Learned estimates of DFT results for real and hypothetical materials (not calculations).

an ML model of the study of adsorption in HSE06 (starting from r²SCAN's structures) run on BaMnSeO6 (P312), (0001) surface finished: adsorption energy E_ads of H₂O calculated with the HSE06 hybrid functional = -1.08 eV
an ML model of the study of adsorption in HSE06 (starting from r²SCAN+rVV10's structures) run on (001)-oriented monoclinic Ag₃O₄ surface (#14) finished: adsorption energy E_ads of CO calculated with the HSE06 hybrid functional = -0.99 eV
ML-RPBE run on (111)-oriented tetragonal Ru₃MgSc₄ surface (#123) finished: DFT (RPBE) adsorption energy for H* = -0.94 eV
an ML model of the study of adsorption in HSE06 (starting from r²SCAN's structures) run on Zr11Bi3B2N5 (Immm), (010) surface finished: ΔE_N* (HSE06) = -0.73 eV
ML-r2SCAN run on Mg3Rh2PtZn3 (P-62m), (30-32) surface finished: E_ads of CO (r2SCAN) = -1.94 eV
an ML model of the study of adsorption in HSE06+D4 (starting from r²SCAN+rVV10's structures) run on (201)-oriented orthorhombic GaRu₃As₂ surface (#19) finished: ΔE_H* (HSE06+D4) = -0.73 eV
an ML model of the study of adsorption in HSE06+D4 (starting from r²SCAN's structures) run on Hf2Ta2Ga3 (P6/mmm), (10-10) surface finished: ΔE_H* (HSE06+D4) = -1.45 eV
an ML model of the study of adsorption in HSE06+D4 (starting from r²SCAN's structures) run on Ru2Ge (Immm), (114) surface finished: energy of adsorption of CO from the D4-corrected HSE06 hybrid functional = -2.25 eV
ML-RPBE run on Co4B3S5 (R3), (10-11) surface finished: DFT (RPBE) adsorption energy for H* = -0.18 eV
an ML model of the study of adsorption in HSE06+D4 (starting from r²SCAN's structures) run on (111)-oriented cubic AgMg₂Ga surface (#225) finished: ΔE_F* (HSE06+D4) = -2.10 eV
ML-RPBE run on (10-14)-oriented rhombohedral ScGaO₃ surface (#167) finished: DFT (RPBE) adsorption energy for N* = 2.15 eV
an ML model of the study of adsorption in HSE06+D4 (starting from r²SCAN's structures) run on (01-11)-oriented trigonal Bi₂O₃ surface (#152) finished: energy of adsorption of H₂O from the D4-corrected HSE06 hybrid functional = -0.69 eV
an ML model of the study of adsorption in HSE06 (starting from r²SCAN's structures) run on K2Ce2CoO6 (C2/m), (311) surface finished: ΔE_C* (HSE06) = 4.22 eV
ML-RPBE run on (0001)-oriented trigonal Nb₅Ta₁₀Te₁₂ surface (#147) finished: DFT (RPBE) adsorption energy for O* = -0.46 eV
ML-BEEF-vdW, on RPBE's structures run on In7Al (I4/mmm), (103) surface finished: OH adsorption energy (BEEF-vdW) = -0.53 eV
ML-r2SCAN run on (11-20)-oriented rhombohedral In₂AsP surface (#160) finished: E_ads of CO (r2SCAN) = -0.40 eV
ML-RPBE run on (210)-oriented orthorhombic CoC surface (#62) finished: DFT (RPBE) adsorption energy for N* = 0.20 eV
ML-RPBE run on (102)-oriented tetragonal Pt₃PdRh₄ surface (#115) finished: DFT-RPBE CO adsorption energy = -1.82 eV
ML-RPBE run on (001)-oriented tetragonal Tc₁₄La₁₅O₅₀ surface (#119) finished: DFT-RPBE OH adsorption energy = -0.31 eV
ML-RPBE run on (11-21)-oriented hexagonal InHf₃C surface (#191) finished: DFT-RPBE CO adsorption energy = -2.69 eV
ML-BEEF-vdW, on RPBE's structures run on (11-20)-oriented hexagonal Os₃Mn₃GeAs₂ surface (#189) finished: O adsorption energy (BEEF-vdW) = -0.37 eV
ML-r2SCAN run on (0001)-oriented rhombohedral Ag₂Sb₃ surface (#166) finished: O adsorption energy (r2SCAN) = 1.10 eV
ML-RPBE run on (001)-oriented orthorhombic SnCa₂ surface finished: DFT (RPBE) adsorption energy for N* = -0.10 eV
an ML model of the study of adsorption in HSE06+D4 (starting from r²SCAN's structures) run on (311)-oriented tetragonal Mo₉Hf₅N₅ surface (#123) finished: ΔE_H* (HSE06+D4) = -1.29 eV
an ML model of the study of adsorption in HSE06 (starting from r²SCAN's structures) run on YbPtIn (P-62m), (21-31) surface finished: adsorption energy E_ads of H₂O calculated with the HSE06 hybrid functional = -0.73 eV
ML-RPBE run on (001)-oriented orthorhombic MoNb₂Ti₃Te₄ surface (#38) finished: DFT (RPBE) adsorption energy for S* = -0.38 eV
ML-r2SCAN run on Ta2La (P-3m1), (0001) surface finished: E_ads of OH (r2SCAN) = -2.25 eV
an ML model of the study of adsorption in HSE06 (starting from r²SCAN's structures) run on (116)-oriented tetragonal Nb₂Ti₈Ta₃C₄N₉ surface (#139) finished: ΔE_O* (HSE06) = -0.67 eV
an ML model of the study of adsorption in HSE06+D4 (starting from r²SCAN's structures) run on (110)-oriented orthorhombic InZnPt₂ surface (#26) finished: energy of adsorption of CO from the D4-corrected HSE06 hybrid functional = -1.32 eV
ML-RPBE run on (210)-oriented murdochite-type MnMg₆O₈ surface finished: DFT (RPBE) adsorption energy for N* = 1.16 eV
ML-RPBE run on (110)-oriented orthorhombic Pt₂Ta surface (#71) finished: DFT (RPBE) adsorption energy for C* = 2.57 eV
an ML model of the study of adsorption in HSE06 (starting from r²SCAN's structures) run on (11-3)-oriented monoclinic Rh₃SrP₂ surface (#12) finished: ΔE_H* (HSE06) = -0.77 eV